1. GaGe2Ir4Pd4 in Fmm2: ML-DFT (r2SCAN) electron-phonon resistivity at 300 K 50 μΩ·cm
2. CuTiHf3O9 in Pm, 300 K: ML-DFT (r2SCAN) kL (no isotope scattering) 4 W m⁻¹ K⁻¹
3. CaMn2As2 in P-3m1: ML-r²SCAN, quasi-harmonic to first order r²SCAN orientation-averaged coefficient of linear thermal expansion at room temperature 13 ppm/K
4. Zn6Cu5Ni in Immm, (013) surface plane: ML-DFT (r2SCAN) vacuum work function 4.6 eV
5. La2BaTe6S in P3m1: ML-DFT (r2SCAN) incompressibility 34 GPa
6. AlPO4 in C2/c, (001) surface plane, from the bulk band edges: ML-DFT (r2SCAN) E_vac − E_VBM 9.1 eV
7. Ca4Sn3GeN8 in R-3m: ML-DFT (r2SCAN) (remark: without LO-TO splitting) highest phonon wavenumber at q = 0 (without LO–TO splitting) 609 cm^-1
8. Pt10Ru2Ga15Ba in P6/mmm: ML-DFT (r2SCAN) Drude plasma frequency 4.2 eV
9. melt-quenched amorphous Ta–La–Al–O (18 at.% Ta, 7.9 at.% La, 6.9 at.% Al and 67.2 at.% O): ML-DFT (r2SCAN) (remark: a learned potential made the glass) estimated electronic band gap taking tail states into account 3.9 eV
10. SnAl4Sb2Te in P-42m: ML-HSEsol estimated electronic band gap 1.2 eV
11. Mo2ZrO6 in P2_1/c: ML-DFT (r2SCAN) estimated electronic band gap 0.0 eV
12. PdKCsS2 in Imm2: ML-r²SCAN+rVV10 estimated electronic band gap 1.3 eV
13. YSF in P4/nmm, point defect Eu_Y: ML-hybrid DFT (HSE06) (remark: further charges may be stable) ε(0/−) − Ev 1.5 eV
14. GaIn2Cu3Te6 in C2, (201) surface plane: ML-DFT (r2SCAN) γ_surf 0.4 J m⁻²
15. BiLu3O6 in Cmcm, (001) surface plane: ML-DFT (r2SCAN) γ_surf 0.8 J m⁻²
16. LaSr2IrS6 in Cmc21: ML-hybrid DFT (HSE06) estimated electronic band gap 0.9 eV